Estimated by a model fitted to DFT

With surrogate r2SCAN+rVV10, we obtain for a film of InP (110) on IrF<sub>3</sub> (10-14) a work of separation of 2.3 J/m². With surrogate r2SCAN+rVV10, we obtain for Sb(0001) on SiC(110) (zinc blende structure) (remark: this method failed its lab check) a work of separation of 1.2 J/m². With surrogate r2SCAN+rVV10, we obtain for the Fe (110)/Ta<sub>2</sub>O<sub>5</sub> (110) interface (remark: this method failed a lab check: a work of adhesion's change between two substrates) a work of separation of 1.4 J/m². Calculations on Pm-3m BaSnO3(110) on Fm-3m CoO(100) with surrogate r2SCAN+rVV10 yield a work of separation of 1.2 J/m². With surrogate r2SCAN+rVV10, we obtain for a film of CdSnP<sub>2</sub> (110) on Li<sub>2</sub>S (110) a work of separation of 1.1 J/m². Calculations on a film of Al (110) on BiInO<sub>3</sub> (110) with surrogate r2SCAN+rVV10 (remark: this method failed a lab check: work of separation) yield a work of separation of 1.8 J/m². With surrogate r2SCAN+rVV10, we obtain for a film of MnIr (112) on TaSi<sub>2</sub> (10-10) a work of separation of 4.5 J/m². Calculations on Fm-3m NaI(100) on F-43m BP(100) with surrogate r2SCAN+rVV10 yield a work of separation of 0.3 J/m². Calculations on Fm-3m Rh(110) on P63/mmc Ti2AlN(10-10) with surrogate r2SCAN+rVV10 yield a work of separation of 3.4 J/m². With surrogate r2SCAN+rVV10, we obtain for a film of ZrTe (11-20) on YNbO<sub>4</sub> (010) (remark: this method failed a lab check: work of separation) a work of separation of 0.7 J/m². With surrogate r2SCAN+rVV10, we obtain for a film of Hf (0001) on MgPd (110) a work of separation of 3.2 J/m². Calculations on a film of Pt (100) on Hf (10-11) with surrogate r2SCAN+rVV10 yield a work of separation of 6.8 J/m².